Estimated by a model fitted to DFT

compound, symmetry, case, theory, remark, result
sapphire (aluminium oxide), -, P_Al–Ti_Al, surrogate HSE06 hybrid DFT, shallow levels aren't counted, transition level above valence band (0/-2) 6.01 eV
HZO, Pc, "W_Hf–Cr_i, ordered alloy phase", ML-estimated HSE06 hybrid DFT, shallow levels aren't counted, transition level above valence band (+6/+5) 1.05 eV